{"compound": "Be12Ni3Ge2SO20", "space_group": "C2/m", "method": "ML-r²SCAN", "upper limit of the phonon spectrum [cm-1]": 1077}
{"compound": "Hf(YF4)2", "space_group": "C2/c, #15", "method": "ML-r²SCAN+U", "upper limit of the phonon spectrum [cm-1]": 529}
{"compound": "Pa2Zn2Cr4PC4", "space_group": "Immm, #71", "method": "ML-r²SCAN", "upper limit of the phonon spectrum [cm-1]": 757}
{"compound": "Ca5Ta2ZnO11", "space_group": "P1, #1", "method": "ML-r²SCAN", "upper limit of the phonon spectrum [cm-1]": 802}
{"compound": "Cs3TlO3", "space_group": "P21/c, #14", "method": "ML-r²SCAN", "upper limit of the phonon spectrum [cm-1]": 526}
{"compound": "K2PdO3", "space_group": "Cmcm, #63", "method": "ML-r²SCAN", "upper limit of the phonon spectrum [cm-1]": 684}
{"compound": "Ca5TiP2Pb9O13", "space_group": "Ima2", "method": "ML-r²SCAN+rVV10", "upper limit of the phonon spectrum [cm-1]": 807}
{"compound": "LaAsTe", "space_group": "Pnma, #62", "method": "ML-r²SCAN+rVV10", "upper limit of the phonon spectrum [cm-1]": 205}